Estimated by a model fitted to DFT

monoclinic HfO2, C_Hf substitution paired with an extra, interstitial hydrogen atom
functional: ML-estimated HSE06
binding energy for all-neutral constituents: 2.84 eV

wurtzite gallium mononitride, complex formed by a substitutional Sc impurity at the Ga site and vanadium in an interstitial position
functional: ML-HSE
binding energy for Fermi level at the conduction band minimum (energy cost of separating the pair): 0.49 eV

α-quartz SiO2, B_Si-Sr_Si complex
functional: ML-predicted HSE06
binding energy in the neutral charge state: 2.49 eV

bixbyite In2O3 [Ia-3], single Li interstitial in the first coordination shell of N occupying one O site
functional: ML-predicted HSE06
binding energy (Fermi level at the conduction band's bottom): 0.51 eV

hafnon, HfSiO4, nearest-neighbor pair of tantalum in place of one silicon atom and magnesium substituting for silicon
functional: ML-HSE06
reaction energy gain for Mg_Si(+1) + Ta_Si(+1) → Mg_Si–Ta_Si(+2): 0.06 eV

wurtzite ZnO, nearest-neighbor pair of a missing Zn atom and Ca on the Zn site
functional: surrogate HSE06
binding energy with the Fermi level at the valence band's top: 0.56 eV

sphalerite (ZnS), Ta on Zn's site next to interstitial N
functional: ML-HSE06
pair binding energy (Ta_Zn(+1) + N_i(0) → Ta_Zn–N_i(+1)): 0.52 eV

MgO [Fm-3m], single Sn atom replacing Mg as a nearest neighbour of the K interstitial
functional: ML-estimated HSE06
neutral binding energy: 0.82 eV

hexagonal La2O3, C_O-Mg_La complex
functional: ML-HSE06
neutral binding energy: 3.2 eV

4H-SiC, In substituting for C next to interstitial H
functional: ML-estimated HSE06
defect-pair binding energy for In_C(-1) + H_i(+1) → In_C–H_i(0): 1.64 eV

anatase TiO2 [I41/amd], O on Ti's site next to a vacancy of Ti
functional: surrogate HSE06
binding energy (positive if they attract) (O_Ti(0) + v_Ti(0) → O_Ti–v_Ti(0)): 0.9 eV

SiGe, ordered as zinc blende (the real alloy is random), Pd_Ge substitutional defect directly beside the C_i defect
functional: ML-estimated HSE06
binding energy for Pd_Ge(-1) + C_i(0) → Pd_Ge–C_i(-1): 1.27 eV

molybdenite (MoS2) [P63/mmc], nearest-neighbour pair of Te occupying one S site and the S vacancy
functional: surrogate HSE06
binding energy (positive if they attract) (Te_S(0) + v_S(0) → Te_S–v_S(0)): 0.23 eV

zinc-blende GaAs [F-43m], Li_i defect directly beside Br on the As sublattice
functional: estimated HSE06
pair binding energy at total charge -1: 0.2 eV

monoclinic ZrO2, complex of In in place of one Zr atom and substitutional Mg on the Zr sublattice
functional: estimated HSE06
reaction energy gain for In_Zr(-1) + Mg_Zr(0) → In_Zr–Mg_Zr(-1): 0.47 eV

2H-WSe2 [P63/mmc], O_i defect immediately neighbouring one Hf atom in place of a host W atom
functional: ML-predicted HSE06
binding energy in the neutral charge state: 0.63 eV